ML-DFT-r2SCAN predicts that cubic Rh2BMo (Fm-3m, cubic) has an interband ε2 (2 eV) of 31.8.

ML-DFT-r2SCAN gives Pd3In2Sb (Cmcm) an interband ε2 (2 eV) of 12.2.

ML-r²SCAN+rVV10 gives SrCa2AgAs (P4/mmm) an interband ε2 (2 eV) of 5.79.

ML-DFT-r2SCAN gives monoclinic CaYIn2 (P2_1/m, monoclinic) an interband ε2 (2 eV) of 15.7.